Surrogate-model predictions for known or invented materials (not simulated directly)

AlNiO3 in P1 was studied in ML-r²SCAN+U, where its me* equals 3.0 m₀.

SrPd4P6 in C2/c was studied in ML-r2SCAN, where its me* equals 0.31 m₀.